Estimated by a model fitted to DFT

We ran ML-predicted HSE06 on Cd occupying one Al site in the first coordination shell of the Zn_Al substitutional defect in α-Al2O3 and found that its binding energy associated with Cd_Al(0) + Zn_Al(-1) → Cd_Al–Zn_Al(-1) is 0.27 eV. When a vacant N site paired with a vacancy on the N sublattice at nearest-neighbour distance in sinoite (Si2N2O) is calculated with ML-predicted HSE06 (remark: shallow levels aren't counted), the ε(+2/+1) above the valence band maximum is 1.85 eV. When an As_Zr substitution next to tellurium replacing an oxygen atom in monoclinic ZrO2 in P21/c is calculated with ML-HSE06 (remark: shallow levels aren't counted), the location of ε(+3/+1) above the valence band edge is 1.61 eV. We ran ML-HSE06 on a complex of Ta replacing an Al atom and an O interstitial in wurtzite AlN and found that its Fermi-level-dependent binding energy at the valence band's top is -0.04 eV.